Estimates from a network trained on simulations for real and hypothetical materials (not simulated directly).

Compound, Space group, Case, Method, Remark, Result
amorphous Co67B25C8, -, -, ML-r²SCAN, a learned potential made the glass; the modulus is about 15% above a fully relaxed glass's, Young's modulus 201 GPa
Na3VO3S, R3c, sodium-on-sulfur antisite defect, ML-r²SCAN with HSE06 band edges, further charges may be stable, transition level above valence band (0/-1) 3.90 eV
L12 Ni3Ga, -, -, ML-r²SCAN, -, mean linear thermal expansion at 300 K 12.2 ppm/K
Tl (0001)/SrO-terminated SrTiO3 (001) interface, -, -, ML-r²SCAN+rVV10 with HSE06 band edges, -, electron barrier 1.08 eV
Ca4Sn3As2C3O18, P3m1, -, ML-r²SCAN, -, electronic permittivity by r2SCAN 3.35
TlGe2TePS3, R3m, -, ML-r²SCAN, without LO-TO splitting, highest zone-center phonon frequency 469 cm-1
Th3TiO8, I-42m, -, ML-r²SCAN, -, mean lattice thermal conductivity with one isotope of each element at 300 K by the Boltzmann equation in r2SCAN 4.0 W/(m K)
K3Sc3ZrTe8, P-1, temperature: 300, ML-r²SCAN+rVV10, -, mean lattice thermal conductivity with one isotope of each element at 300 K by the Boltzmann equation in r2SCAN 1.28 W/(m K)